Machine-learning estimates, not calculations

film of SiO₂(110) [I4̄2d] on cubic Ge(111) | ML-estimated r2SCAN+rVV10 | work per unit area to separate the interface into two free surfaces 1.35 J m-2
BeO(112̄0) covered by Ti(0001) | ML-estimated r2SCAN+rVV10 (remark: this method failed a lab check: a work of adhesion's change between two substrates) | reversible work per unit area to separate the interface into two free surfaces 1.91 J m-2
film of tetragonal Cu₂ZnGeTe₄(001) on monoclinic BiVO₄(010) | ML-estimated r2SCAN+rVV10 | work per unit area to separate the interface into two free surfaces 0.45 J m-2
AgMg(110) on LiTaO3(11−20) (lithium niobate structure) | ML-estimated r2SCAN+rVV10 (remark: this method failed a lab check: a work of adhesion's change between two substrates) | reversible work per unit area to separate the interface into two free surfaces 1.33 J m-2
Fm-3m LaH2(111) on Fm-3m Au(111) | ML-estimated r2SCAN+rVV10 | work per unit area to separate the interface into two free surfaces 2.28 J m-2
film of hexagonal TaSi₂(101̄1) on hexagonal Hf(101̄0) | ML-estimated r2SCAN+rVV10 | work per unit area to separate the interface into two free surfaces 4.22 J m-2
film of cubic Cu(110) on cubic BeSe(100) | ML-estimated r2SCAN+rVV10 (remark: this method failed a lab check: work of separation) | work per unit area to separate the interface into two free surfaces 1.55 J m-2
film of hexagonal Li₃P(101̄0) on cubic BaF₂(111) | ML-estimated r2SCAN+rVV10 | work per unit area to separate the interface into two free surfaces 0.77 J m-2
Ca(111) on VSi-ended V3Si(001) (A15 structure) | ML-estimated r2SCAN+rVV10 (remark: this method has passed no lab check, and failed one on pairs that react) | reversible work per unit area to separate the interface into two free surfaces 2.39 J m-2
film of hexagonal Hf₂S(0001) on tetragonal Zr₃Te(100) | ML-estimated r2SCAN+rVV10 | work per unit area to separate the interface into two free surfaces 2.98 J m-2
film of cubic YZn(110) on cubic CdSe(110) | ML-estimated r2SCAN+rVV10 (remark: this method failed a lab check: work of separation) | work per unit area to separate the interface into two free surfaces 1.7 J m-2
film of orthorhombic TaNi₃(001) on tetragonal K₂PdCl₄(111) | ML-estimated r2SCAN+rVV10 (remark: this method failed a lab check: work of separation) | work per unit area to separate the interface into two free surfaces 1.46 J m-2
film of tetragonal Ta₂Ni(110) on hexagonal CuS(0001) | ML-estimated r2SCAN+rVV10 | work per unit area to separate the interface into two free surfaces 4.4 J m-2
Fm-3m InTe(100) on I4/mmm Ba2PbO4(001) | ML-estimated r2SCAN+rVV10 (remark: this method failed a lab check: work of separation) | work per unit area to separate the interface into two free surfaces 1.12 J m-2
film of cubic SrTl(110) on cubic MgAl₂O₄(110) | ML-estimated r2SCAN+rVV10 (remark: this method failed a lab check: work of separation) | work per unit area to separate the interface into two free surfaces 1.14 J m-2
film of hexagonal LaGa₂(0001) on cubic PdAs₂(111) | ML-estimated r2SCAN+rVV10 | work per unit area to separate the interface into two free surfaces 3.28 J m-2
PbWO₄(001) covered by Ca(001) | ML-estimated r2SCAN+rVV10 (remark: this method failed a lab check: a work of adhesion's change between two substrates) | reversible work per unit area to separate the interface into two free surfaces 1.47 J m-2
film of cubic ZnS(111)A on rhombohedral RbLaSe₂(0001) | ML-estimated r2SCAN+rVV10 | work per unit area to separate the interface into two free surfaces 0.21 J m-2
Mo-terminated MoB₂(0001) covered by Pd(111) | ML-estimated r2SCAN+rVV10 (remark: this method has passed no lab check, and failed one on pairs that react) | reversible work per unit area to separate the interface into two free surfaces 4.67 J m-2
P63/mmc Os(0001) on R-3m KSmS2(10-14) | ML-estimated r2SCAN+rVV10 (remark: this method failed a lab check: work of separation) | work per unit area to separate the interface into two free surfaces 1.38 J m-2
film of cubic TlBr(110) on orthorhombic SiS₂(100) | ML-estimated r2SCAN+rVV10 | work per unit area to separate the interface into two free surfaces 0.16 J m-2
P63/mmc Tm(0001) on Pnma BaCl2(001) | ML-estimated r2SCAN+rVV10 (remark: this method failed a lab check: work of separation) | work per unit area to separate the interface into two free surfaces 0.83 J m-2
film of orthorhombic YGe(010) on rhombohedral Al₂O₃(0001) | ML-estimated r2SCAN+rVV10 (remark: this method failed a lab check: work of separation) | work per unit area to separate the interface into two free surfaces 1.9 J m-2
film of orthorhombic Cr₃C₂(001) on hexagonal Zr₅Ge₃(101̄0) | ML-estimated r2SCAN+rVV10 | work per unit area to separate the interface into two free surfaces 4.2 J m-2